Properties predicted by machine learning for materials that may not exist (not first-principles results).

amorphous Cu60Y40 by ML-DFT (r2SCAN) (remark: a learned potential made the glass) -> energy of formation -0.2 eV per atom
TiAl(101)/Hf-terminated HfB2(0001) by ML-r2SCAN+rVV10 (remark: this method failed a lab check) -> work of separation 4.1 J m-2
a-Ta0.8Zr0.2O2.4 on an InAs substrate by ML-r2SCAN with hybrid band edges (remark: a learned potential made the glass; this method failed a lab check) -> electron barrier height 2.7 eV
hexagonal Zr (P63/mmc, #194), isolated Ag solute atom by ML-DFT (r2SCAN) -> impurity solution energy relative to its pure element 0.3 eV